Estimates, from a fitted model

Note that the room-temperature ML-estimated characteristic Debye temperature of LiGa$_{0.9}$Sc$_{0.1}$Se$_{2}$ is 247 kelvins.
The room-temperature ML-estimated characteristic Debye temperature for Al4 Cd2 La1 Ni1 is approximately 420 kelvin.
Parameter used for Ba$_{0.42}$Ni$_{4}$Sb$_{10.13}$Sn$_{1.87}$ — ML-estimated Debye temperature θ_D: 231 K
One useful number: Er2 Si5 Ti3 has an ML-estimated Debye θ of 500 kelvin.